ML-r²SCAN predicts that Mg2SiO4 [Fddd] has a vibrational free energy at 50 K of 84.9 meV/atom.

ML-r2SCAN+U gives AsCrHfO6 [P-31c] a vibrational free energy at 50 K of 76.9 meV/atom.

ML-r²SCAN predicts that CaHf3O20V2Zr4 [P2/c] has a vibrational free energy at 50 K of 69.7 meV/atom.

ML-r²SCAN predicts that CeNiRu15Sb10Zn3 [R3m] has a vibrational free energy at 50 K of 29.2 meV/atom.

ML-r2SCAN+rVV10 gives F10I6Rb6Sn5 [C2/m] a vibrational free energy at 50 K of 23.4 meV/atom.

ML-r²SCAN predicts that Al2BeO4 [Pmma] has a vibrational free energy at 50 K of 99.5 meV/atom.

ML-r2SCAN+rVV10 gives CsF2NbO5W [P1] a vibrational free energy at 50 K of 60.5 meV/atom.

ML-r²SCAN gives Ba2F6OSn [Cc] a vibrational free energy at 50 K of 44.0 meV/atom.

ML-r2SCAN+U gives CdHfO3 [P63/m] a vibrational free energy at 50 K of 57.4 meV/atom.

ML-r²SCAN gives O6PbV2 [Pnma] a vibrational free energy at 50 K of 69.9 meV/atom.

ML-r2SCAN+rVV10 gives ClGaSe [Pnnm] a vibrational free energy at 50 K of 30.8 meV/atom.

ML-r2SCAN+U gives F5FeNa2 [Pnma] a vibrational free energy at 50 K of 47.0 meV/atom.

ML-r2SCAN+U gives O10Sr4Ti3 [Cmce] a vibrational free energy at 50 K of 58.5 meV/atom.

ML-r2SCAN+rVV10 gives P2Te2S [R-3m] a vibrational free energy at 50 K of 27.9 meV/atom.

ML-r2SCAN+U gives Cr2O7P2 [P212121] a vibrational free energy at 50 K of 91.4 meV/atom.

ML-r2SCAN+rVV10 gives Fr4P2Zn [R-3m] a vibrational free energy at 50 K of 15.6 meV/atom.

ML-r2SCAN+rVV10 gives As2STe2 [R-3m] a vibrational free energy at 50 K of 21.0 meV/atom.

ML-r²SCAN gives LaMn7Sb8Ru8 [Fmm2] a vibrational free energy at 50 K of 28.7 meV/atom.

ML-r²SCAN gives CuGeP3Sn [Cm] a vibrational free energy at 50 K of 41.9 meV/atom.

ML-r²SCAN gives Rb4CaP2H4 [F-43m] a vibrational free energy at 50 K of 72.4 meV/atom.

ML-r2SCAN+U predicts that Pt3O4 [I41/amd] has a vibrational free energy at 50 K of 67.4 meV/atom.

ML-r2SCAN+rVV10 gives As2S3 [P21/c] a vibrational free energy at 50 K of 38.2 meV/atom.

ML-r²SCAN gives B2SeTe2 [I41md] a vibrational free energy at 50 K of 54.4 meV/atom.

ML-r²SCAN gives Lu2O7SbSc [P21/m] a vibrational free energy at 50 K of 65.5 meV/atom.